Surrogate-model predictions

| crystal | space group | case | theory | remark | result |
|---|---|---|---|---|---|
| beta-Si3N4 | P63/m | Te on N's site next to interstitial O | estimated HSE06 | shallow levels aren't counted | transition level for +3/+2 relative to the VBM 0.14 eV |
| HfZrO4 | Pc | Ti_Zr-Li_i pair, an ordered alloy | surrogate HSE06 | shallow levels aren't counted | transition level above valence band (+1/0) 3.5 eV |
| hafnon, HfSiO4 | - | Co atom at an interstitial site beside a Nb_Si substitution | ML-estimated HSE06 | shallow levels aren't counted | position of the +1/0 level above the VBM 4.83 eV |
| wurtzite AlN | P63mc | C_i interstitial next to a cobalt interstitial | estimated HSE06 | shallow levels aren't counted | E(0/-1) − E_VBM 3.42 eV |
| zircon, ZrSiO4 | - | Mg on Si's site next to Ti on Zr's site | ML-predicted HSE06 | shallow levels aren't counted | transition level above valence band (-2/-3) 4.92 eV |
| α-Al2O3 | R-3c | Be-on-Al substitution and a single Al vacancy on neighbouring sites | estimated HSE06 | shallow levels aren't counted | transition level above valence band (-3/-4) 2.92 eV |
| wurtzite BeO | - | B_Be-Fe_Be pair | estimated HSE06 | shallow levels aren't counted | ε(+1/0) referenced to the valence band edge 6.64 eV |
| In0.5Ga0.5As, with In and Ga in alternate (001) planes (the real alloy is mostly random) | - | Ca at a site normally held by Ga immediately neighbouring substitutional Zn on the Ga site | estimated HSE06 | shallow levels aren't counted | -1/-2 ionization level above the VBM 0.24 eV |